# Properties predicted by machine learning for known or invented materials (not simulated directly)

Compound & Symmetry & Theory & Volume per atom [Å³/atom] \\
\hline
CoNiIrSi & P4mm & ML-r2SCAN & 11.6 \\